These calculated values have been blurred a little, so none is exact

diamond cubic Si (Fd-3m), As_Si substitution paired with a Si interstitial
functional: approximate HSE06
remark: As_Si–Si_i(-1) has rearranged away from the named sites
binding energy associated with As_Si(+1) + Si_i(-1) + e⁻ → As_Si–Si_i(-1): 1.52 eV

rutile GeO2 (P42/mnm), As on Ge's site next to Si on Ge's site
functional: approximate HSE06
charge-conserving binding energy for As_Ge(-1) + Si_Ge(0) → As_Ge–Si_Ge(-1): -0.05 eV

wurtzite AlN, nearest-neighbor pair of a Zn_Al substitution and Mg replacing an Al atom
functional: approximate HSE06
binding energy (Fermi level at the conduction band's bottom): -0.47 eV

HfZrO4 (Pc), complex of fluorine replacing an oxygen atom and lanthanum on the zirconium site, an ordered alloy
functional: approximate HSE06
remark: F_O–La_Zr(-2) has rearranged away from the named sites; the host may rearrange around F_O–La_Zr(-2)
energy lowering upon pairing, F_O(-1) + La_Zr(-1) → F_O–La_Zr(-2): 0.17 eV

ZB GaAs, first-neighbour pair formed by a single In atom replacing Ga and B at a site normally held by Ga
functional: approximate HSE06
binding energy (positive if they attract) (between neutral defects): -0.34 eV

monoclinic HfO2, Zr on Hf's site next to Zr on Hf's site
functional: approximate HSE06
transition level above valence band (0/-1): 5.88 eV

zircon, ZrSiO4, F occupying one O site adjacent to one H atom in an interstitial position
functional: approximate HSE06
binding energy (positive if they attract) (between neutral defects): 2.99 eV

BAs (F-43m), migration of interstitial Ca, zinc-blende, charge +2
functional: approximate r2SCAN
energy barrier for diffusion (excluding formation) (in all three dimensions): 2.13 eV

monoclinic ZrO2 (P21/c), Ga_Zr-V_O pair
functional: approximate HSE06
binding energy (positive if they attract) (between neutral defects): 3.12 eV

sapphire (Al2O3), substitutional Zr on the Al sublattice beside substitutional Ga on the Al sublattice
functional: approximate HSE06
remark: some electrons of Ga_Al–Zr_Al(-2) may be the host's own
depth of the -1/-2 level below the CBM: 0.15 eV

GaSb, Sc_Ga bound to a nearest-neighbour Ga vacancy with charge -3, zinc-blende
functional: approximate r2SCAN
kinetic barrier to long-range diffusion (in all three dimensions): 2.3 eV

β-Ga2O3, Al on Ga's site next to a vacancy of Ga
functional: approximate HSE06
remark: the host may rearrange around Al_Ga–v_Ga(-2); Al_Ga–v_Ga can rearrange into a lower defect
ε(-1/-2) above the valence band maximum: 2.31 eV

C (Fd-3m), As on C's site next to Be on C's site
functional: approximate HSE06
pair binding energy (As_C(+1) + Be_C(-1) → As_C–Be_C(0)): 1.8 eV

germanium, O atom at an interstitial site beside interstitial H
functional: approximate HSE06
binding energy (positive if they attract) (H_i(+1) + O_i(0) → H_i–O_i(+1)): 0.81 eV

3C-SiC, nearest-neighbour pair of an interstitial H atom and a vacancy left by a missing Si atom
functional: approximate HSE06
remark: v_Si–H_i can rearrange into a lower defect; v_Si can rearrange into a lower defect
binding energy evaluated at the conduction band's bottom: 3.71 eV

α-quartz SiO2, vacancy of Si next to interstitial Li
functional: approximate HSE06
remark: the atom fills the vacancy; v_Si–Li_i(-3) may not be converged; v_Si(-4) may not be converged; the host may rearrange around Li_i(-1)
binding energy (positive if they attract) (Fermi level at the conduction band's bottom): 3.84 eV